crystal  space group  system  method  remark  result
Ca₄Pd₁₂Pt  Im-3m  -  ML-r2SCAN meta-GGA  -  predicted bandgap energy 0.00 eV
a-SiO₂/a-HfO₂ (Pm oxide layer)  -  -  ML-r2SCAN meta-GGA  a learned potential made the glass; this method failed a lab check; the HfO2 is largely crystalline  threshold voltage shift ΔVth -0.546 V
FeAl2  Cmcm  (001) surface  ML-r2SCAN meta-GGA  -  surface formation energy 1.72 J m-2
CoSbTe  P213  (201) surface  ML-r2SCAN meta-GGA  -  surface formation energy 0.91 J m-2
MnSc₄Al₃  R-3m  (01-18) facet  ML-RPBE  -  E_ads(H) from RPBE -0.93 eV
Ge₂SnSe₆  I-42d  (110) facet  ML-r2SCAN+rVV10  -  surface formation energy 0.48 J m-2
Ca₄IrAg  C2/c  -  ML-r2SCAN meta-GGA  -  ΔEf -0.30 eV per atom
a-SiO₂/a-HfO₂ interface with Be–La oxide interlayer (cation ratio 75:25)  -  -  ML-r2SCAN meta-GGA  a learned potential made the glass; this method failed a lab check; the HfO2 is largely crystalline  threshold voltage shift ΔVth -0.168 V
diiron boride deposited on gallium nitride (0001)  -  -  ML-r2SCAN meta-GGA  -  interfacial energy per unit area (γ_int) 3.15 J m-2
Ag₂CdSiSe₄  Pc  (010) facet  an ML model of the study of adsorption in HSE06 (starting from r2SCAN's structures)  -  Ead of H using HSE06 1.35 eV
AsSn₂Se₃  Immm  (103) facet  ML-r2SCAN+rVV10  -  work function 4.52 eV
Ir₄InB₄  R-3m  -  ML-r2SCAN meta-GGA  -  B0 223 GPa